Estimates for ideal, clean interfaces

{"formula": "I4/mmm MoSi₂(110)/I4/mmm Tb₂O₂Te(101) interface", "xc": "ML-predicted r2SCAN+rVV10", "remark": "this method failed a lab check: work of separation", "work of separation per unit area [J/m²]": 1.27}
{"formula": "I-42d CuGaS₂(101)/P2₁/c LaVO₄(001) interface", "xc": "ML-predicted r2SCAN+rVV10", "work of separation per unit area [J/m²]": 0.52}
{"formula": "Fd-3m Ge(111)/P6₃/mmc ScAl₃C₃(0001) interface", "xc": "ML-predicted r2SCAN+rVV10", "work of separation per unit area [J/m²]": 1.77}
{"formula": "P4₂/mnm MgF₂(110)/Fm-3m RbI(110) interface", "xc": "ML-predicted r2SCAN+rVV10", "work of separation per unit area [J/m²]": 0.37}
{"formula": "P-62m TaN(10-10) on Fm-3m ZrB12(111)", "xc": "ML-predicted r2SCAN+rVV10", "work of separation per unit area [J/m²]": 5.16}
{"formula": "Fm-3m Co₂MnSn(111)/I4/mcm Ta₂Ni(110) interface", "xc": "ML-predicted r2SCAN+rVV10", "work of separation per unit area [J/m²]": 5.41}
{"formula": "Pm-3m KTaO₃(110)/Cmcm AgCuS(010) interface", "xc": "ML-predicted r2SCAN+rVV10", "work of separation per unit area [J/m²]": 0.71}
{"formula": "Pbam Ru₅Si₃(010)/R-3c LaAlO₃(01-12) interface", "xc": "ML-predicted r2SCAN+rVV10", "remark": "this method failed a lab check: work of separation", "work of separation per unit area [J/m²]": 1.49}
{"formula": "P6₃/mmc Hf(10-10)/Fm-3m Al(111) interface", "xc": "ML-predicted r2SCAN+rVV10", "work of separation per unit area [J/m²]": 3.18}
{"formula": "Fm-3m SrO(100)/P6₃mc CdSe(11-20) interface", "xc": "ML-predicted r2SCAN+rVV10", "work of separation per unit area [J/m²]": 0.47}
{"formula": "P4₁32 Nb₃Al₂C(100)/R-3m BaTiF₆(10-10) interface", "xc": "ML-predicted r2SCAN+rVV10", "remark": "this method failed a lab check: work of separation", "work of separation per unit area [J/m²]": 1.02}
{"formula": "Im-3m Cr(110)/Fd-3m Si(100) interface", "xc": "ML-predicted r2SCAN+rVV10", "remark": "this method failed a lab check: work of separation", "work of separation per unit area [J/m²]": 3.06}
{"formula": "Pnma YAlO₃(001)/P6₃/mmc GaS(0001) interface", "xc": "ML-predicted r2SCAN+rVV10", "work of separation per unit area [J/m²]": 0.32}
{"formula": "Fm-3m Al(100)/F-43m BP(110) interface", "xc": "ML-predicted r2SCAN+rVV10", "remark": "this method failed a lab check: work of separation", "work of separation per unit area [J/m²]": 1.83}
{"formula": "P6₃/mmc Ti₂AlN(10-10)/Pm-3m LaZn(110) interface", "xc": "ML-predicted r2SCAN+rVV10", "work of separation per unit area [J/m²]": 1.65}
{"formula": "In(101) on Mg-ended KMgF3(001) (cubic perovskite structure)", "xc": "ML-predicted r2SCAN+rVV10", "remark": "this method failed a lab check: a work of adhesion's change between two substrates", "interface separation energy [J/m²]": 0.31}
{"formula": "Pnma PtSi(011)/Fm-3m Rh(100) interface", "xc": "ML-predicted r2SCAN+rVV10", "work of separation per unit area [J/m²]": 4.24}
{"formula": "Pnma PdGe(011)/P-6m2 WC(10-11) interface", "xc": "ML-predicted r2SCAN+rVV10", "work of separation per unit area [J/m²]": 2.94}
{"formula": "P-3m1 Ti₂O(0001)/Fd-3m LiGa(111) interface", "xc": "ML-predicted r2SCAN+rVV10", "work of separation per unit area [J/m²]": 2.13}
{"formula": "R-3m CdCl₂(0001)/R-3m RbTmO₂(10-14) interface", "xc": "ML-predicted r2SCAN+rVV10", "work of separation per unit area [J/m²]": 0.35}
{"formula": "P63/mmc Ti2AlC(0001) on Fm-3m VH2(110)", "xc": "ML-predicted r2SCAN+rVV10", "work of separation per unit area [J/m²]": 3.77}
{"formula": "P4/mmm CuAu(101)/P-3m1 Tm₂O₂S(01-11) interface", "xc": "ML-predicted r2SCAN+rVV10", "remark": "this method failed a lab check: work of separation", "work of separation per unit area [J/m²]": 1.2}
{"formula": "Fm-3m Li₂Se(110)/P4₂/mnm MgSb₂O₆(001) interface", "xc": "ML-predicted r2SCAN+rVV10", "work of separation per unit area [J/m²]": 1.45}
{"formula": "P63/mmc Tm(0001) on Fddd RuAl2(001)", "xc": "ML-predicted r2SCAN+rVV10", "remark": "this method failed a lab check: work of separation", "work of separation per unit area [J/m²]": 3.33}
{"formula": "Fm-3m ScS(100) on R-3c Al2O3(11-23)", "xc": "ML-predicted r2SCAN+rVV10", "remark": "this method failed a lab check: work of separation", "work of separation per unit area [J/m²]": 1.56}
{"formula": "C2/m TaAs2(20-1) on R-3 Y6WO12(11-20)", "xc": "ML-predicted r2SCAN+rVV10", "remark": "this method failed a lab check: work of separation", "work of separation per unit area [J/m²]": 0.83}
{"formula": "Fm-3m PtIn₂(110)/Fm-3m LaMg₃(111) interface", "xc": "ML-predicted r2SCAN+rVV10", "work of separation per unit area [J/m²]": 2.34}
{"formula": "P21/m TiS3(001) on Pnma LaYO3(001)", "xc": "ML-predicted r2SCAN+rVV10", "work of separation per unit area [J/m²]": 0.62}
{"formula": "Cmcm Hf₃AlN(001)/Pm-3m NdB₆(111) interface", "xc": "ML-predicted r2SCAN+rVV10", "work of separation per unit area [J/m²]": 2.58}
{"formula": "Fm-3m ScAs(100)/Pm-3m LuPd(100) interface", "xc": "ML-predicted r2SCAN+rVV10", "work of separation per unit area [J/m²]": 1.97}
{"formula": "P4/mmm MnPt(110) on P-3m1 AgScSe2(10-14)", "xc": "ML-predicted r2SCAN+rVV10", "remark": "this method failed a lab check: work of separation", "work of separation per unit area [J/m²]": 1.64}
{"formula": "P6₃/mmc Hf(0001)/Cmce CoGe₂(110) interface", "xc": "ML-predicted r2SCAN+rVV10", "work of separation per unit area [J/m²]": 4.37}